compound & symmetry & case & functional & remark & result \\
\hline
F$_{24}$P$_8$PbPt (12$\bar{3}$2) & R3m & - & ML-r2SCAN+rVV10 & - & surface energy 0.12 J/m2 \\
Al$_8$HfY$_3$ & P3m1 & - & ML-r2SCAN meta-GGA & - & predicted band gap 0.00 eV \\
Ba7Sr21TePt8 & I4mm & (112) surface & ML-r2SCAN+rVV10 & - & work function 2.49 eV \\
Br$_{24}$Cd$_{13}$ (010) & P1 & - & ML-r2SCAN+rVV10 & - & ionization energy 6.51 eV \\
B$_{45}$Mo$_{38}$C$_{17}$ glass (2.218 g/cc) & - & - & ML-r2SCAN+rVV10 & a learned potential made the glass & Young's modulus 270 GPa \\
R$\bar{3}$m KNdTe$_2$ (10$\bar{1}$4)/Fm$\bar{3}$m BaF$_2$ (110) stack & - & - & ML-r2SCAN+rVV10 with HSE06 band edges & 4f levels left out & valence offset (film less substrate) 5.58 eV \\
bilayer Sr2CdO2Br2 & - & - & ML-r2SCAN+rVV10 & this method failed a lab check & work of separation 0.319 J/m² \\
Fm$\bar{3}$m NbN (100)/Fm$\bar{3}$m BaF$_2$ (111) Schottky contact & - & - & ML-r2SCAN+rVV10 with HSE06 band edges & this method failed a lab check & electron barrier 1.68 eV \\
CaPd$_6$Y & P$\bar{6}$m2 & - & ML-r2SCAN meta-GGA & - & plasma frequency 3.85 eV \\
CaTa2Al2S7 & P6322 & at 300 K & ML-r2SCAN meta-GGA & - & isotopically pure lattice thermal conductivity 8.4 W/(m K) \\
O$_6$SSnSr & P$\bar{1}$ & - & ML-r2SCAN meta-GGA & - & energy of formation -2.07 eV/atom \\
O$_5$Sc$_3$ & Pc & Li atom occupying an O lattice site ($\mathrm{Li_{O}}$) & ML-r2SCAN with HSE06 band edges & further charges may be stable & transition level above valence band (0/-1) 3.31 eV \\
Mo(110) on MgCO3(10−14) (calcite structure) & - & - & ML-r2SCAN+rVV10 with HSE06 band edges & - & electron barrier 2.32 eV \\
Hf9Co2P4 & P4/mbm & - & ML-r2SCAN meta-GGA & - & predicted band gap 0.00 eV \\
amorphous Sb88Mg12 oxynitride with 39% N & - & - & ML-r2SCAN+rVV10 & a learned potential made the glass & formation energy -1.09 eV/atom \\
La$_7$Mg$_7$Ni$_{23}$P$_6$Sb$_{14}$ & P4/mmm & - & ML-r2SCAN meta-GGA & - & plasma frequency 2.68 eV \\